# Properties predicted by machine learning for real and hypothetical materials

With ML-r2SCAN+rVV10 with HSE06 band edges, we obtain for rhombohedral antimony telluride (0001) covered by tetragonal PZT 50/50 (110) [perovskite (100)] a valence band offset (Pb2ZrTiO6 relative to Sb2Te3) of -0.86 eV.

With ML-r2SCAN+rVV10 with HSE06 band edges, we obtain for tetragonal lead titanate (100) covered by 2H-AgAlO2 (10-10) a valence band offset (AgAlO2 relative to PbTiO3) of -0.36 eV.

With ML-r2SCAN+rVV10 with HSE06 band edges, we obtain for R-3m CuGaO2(01-12) on P43212 ZnP2(001), fit 2 a valence band offset (CuGaO2 relative to ZnP2) of -0.48 eV.

Calculations on tetragonal copper cadmium tin sulfide (001) covered by tetragonal InGaAs2 (100) [zincblende (110)] with ML-r2SCAN+rVV10 with HSE06 band edges yield a valence band offset (InGaAs2 relative to Cu2CdSnS4) of 0.29 eV.